# Values estimated by a neural network for materials that may not exist

[ML-r2SCAN] TiNi2Pd (No. 139): bulk modulus B_0 = 206 GPa
[ML-r2SCAN+rVV10] amorphous C46H41Si13 at 1.553 g/cm³ (remark: a learned potential made the glass): Young's modulus = 54 GPa
[an ML model of the study of a defect (r2SCAN+rVV10, against HSE06's band edges)] Cd3BeTe4 (I-42m), interstitial H (remark: further charges may be stable): defect formation energy for a midgap Fermi level, minimized over the allowed atomic chemical potentials = 2.0 eV
[ML-HSE06] NaSnSi2As3 (No. 12): predicted VBM–CBM gap = 1.4 eV
[ML-HSE06 + spin-orbit coupling] AlAs/GaSb0.25P0.75, strained to Ge (110) (remark: this method failed a lab check): VBO (AlAs relative to GaP0.75Sb0.25) = -0.7 eV
[an ML model of a dielectric-dependent hybrid + spin-orbit coupling] Na0.5K0.5SbO3/Na0.5K0.5TaO3, strained to SrTiO3 (001) (remark: this method failed a lab check): VBO (K0.5Na0.5SbO3 relative to K0.5Na0.5TaO3) = -0.4 eV
[ML-r2SCAN] LaTm7Ga16Rh8 (P4mm): room-temperature resistivity = 63 micro-ohm cm
[ML-r2SCAN] CsV2O4(IO3)3 (Ima2), (001) surface: ionization energy = 6.4 eV
[ML-r2SCAN] Mg2Sc10VPd10 (No. 191): plasma energy = 2.6 eV
[ML-r2SCAN] CaHfAl4(1 1 0) surface (No. 216): work function = 3.9 eV
[ML-r2SCAN+rVV10] amorphous Ge52In19Se29 (remark: a learned potential made the glass): Young's modulus = 52 GPa
[ML-HSE06] Hf3(CN2)F10 (No. 12), hafnium self-interstitial (Hf_{i}) (remark: further charges may be stable): (1+/0) CTL above the VBM = 4.6 eV